orthorhombic RhZnGa2 intermetallic (Cmcm, no. 63) by ML-r2SCAN -> Im(ε) at 633 nm 15.9
cubic ordered GaSb0.75As0.25 (P-43m, no. 215), native arsenic interstitial (As_i), Δμ at the growth limit of lowest defect ΔHf by ML-r2SCAN+rVV10 with HSE06 band edges (remark: further charges may be stable) -> E_form at the VBM (q = -1) 3.38 eV
monoclinic TaRhSn intermetallic (Cm, no. 8) by ML-r2SCAN -> vibrational free energy F_vib at T = 200 K 7.7 meV atom⁻¹
triclinic C11H15N3O7 (P-1, no. 2) by ML-r2SCAN -> non-SOC r2SCAN band gap 2.80 eV
CaMg2N2 (P-3m1), Mn on Mg's site, in the growth that favours it most by ML-r2SCAN with HSE06 band edges (remark: further charges may be stable) -> E_form at the VBM (q = 0) 0.46 eV
monoclinic Cs2Ba2B10O17(OH)2 (C2, no. 5), T/K = 300 by ML-r2SCAN -> κph 1.23 W/m·K
monoclinic BiPO3 (P21/c, no. 14) by ML-r2SCAN+rVV10 -> estimated dE_g/d ln V 1.51 eV
Ba2AlLa4 (P21/m) by ML-r2SCAN+rVV10 -> ρ 4.91 g cm⁻³
Hf2Ta4OsSe15 (R3m) by ML-r2SCAN+rVV10 -> imaginary part of the interband dielectric function at 1.5 eV 7.1
orthorhombic Sr2Ti2NiP4Rh3 (Amm2, no. 38) by ML-r2SCAN -> imaginary part of the interband dielectric function at 0.5 eV 35.7
Ca3Zn2O5 (Immm), (110) surface by ML-r2SCAN -> offset of occupied surface levels above the VB edge 0.249 eV
trigonal Ca5Yb5InGa intermetallic (P312, no. 149) by ML-r2SCAN -> atomic volume 34.4 Å3/atom
triclinic C10H32PdN2O14As4 (P-1, no. 2) by ML-r2SCAN+rVV10 shifted to the HSE06 gap -> long-wavelength refractive-index anisotropy 0.072
monoclinic indium gold antimonide (InAuSb4) (P21/c, no. 14) by ML-r2SCAN -> rms electron group velocity at EF 6.05 ×10⁵ m/s
tetragonal ordered Mg2Sn0.5Ge0.5 (P4/mmm, no. 123) by ML-r2SCAN -> stiffness coefficient c33 106 GPa
Al14RhGa (P4/mmm) by ML-r2SCAN -> visible transmittance T_vis at a film thickness of 10 nm 10.4 %
BaF2(110)/BaSnO3(110) stack, fit 2 by ML-r2SCAN+rVV10 -> closest atomic contact across the interface 2.25 angstrom
Y2SiO4(ZrO3) (P-1), at 300 K by ML-r2SCAN -> lattice thermal conductivity at a crystallite size of 100 nm 2.57 W/m·K
tetragonal CrCuSn3 intermetallic (I4/m, no. 87) by ML-r2SCAN -> stiffness coefficient c13 39 GPa
In2AlI9 (P321) by ML-r2SCAN shifted to the HSE06 gap -> long-wavelength refractive index 2.14
rhombohedral potassium copper sulfide (KCu6S5) (R-3m, no. 166) by ML-r2SCAN -> intensity reflection coefficient at 550 nm 19.5 %
orthorhombic barium neodymium gallium oxide (BaNdGaO4) (P212121, no. 19), dysprosium substitutional on barium (Dy_Ba), Δμ at the growth limit of lowest defect ΔHf by ML-r2SCAN with HSE06 band edges (remark: further charges may be stable) -> E_form at the VBM (q = 0) 2.76 eV
cubic Ni2Sc4Cu3 intermetallic (P-43m, no. 215) by ML-r2SCAN -> P(EF) 2 %
orthorhombic vanadium scandium oxide (V3ScO) (Cmcm, no. 63) by ML-r2SCAN -> abs((N_↑ − N_↓)/(N_↑ + N_↓)) at EF 0.1 %
Si(110) covered by RuP2(010), fit 4 by ML-r2SCAN+rVV10 with HSE06 band edges -> conduction-band offset (RuP2 minus Si) -0.72 eV
orthorhombic potassium lithium platinum oxide (KLiPtO3) (Pna21, no. 33) by ML-r2SCAN -> stiffness coefficient c13 36 GPa
cubic Mg2Ta8NiO10F4 (Fd-3m, no. 227) by ML-r2SCAN+U+rVV10 -> magnetic moment per atom 0.001 μB/atom
rhombohedral Mg2AgAu intermetallic (R3m, no. 160) by ML-r2SCAN -> lowest bare plasma energy over all polarisations 7.10 eV
tetragonal lanthanum zinc rhodium arsenide (La2Zn3RhAs4) (P-4m2, no. 115) by ML-r2SCAN -> imaginary part of the interband dielectric function at 0.5 eV 42.1
SrCuAs(0001) covered by BaGeF6(01-12), fit 2 by ML-r2SCAN+rVV10 with HSE06 band edges -> conduction-band offset (BaGeF6 minus SrCuAs) 0.19 eV
tetragonal nickel cobalt aluminum oxide (NiCoAlO4) (P4122, no. 91) by ML-r2SCAN+U -> mh (∥ ab) 6.2 m_e
monoclinic rubidium cobalt zirconium sulfide (RbCoZrS3) (P21/m, no. 11) by ML-r2SCAN and r2SCAN+rVV10 -> double refraction 0.974